Surrogate-model predictions

When the nearest-neighbour pair of the Cl_O substitutional defect and the As-on-Zr substitution in monoclinic ZrO2 (P21/c) is calculated with surrogate HSE06 (remark: shallow levels aren't counted), the +4/+2 level relative to the VBM is 0.3 eV.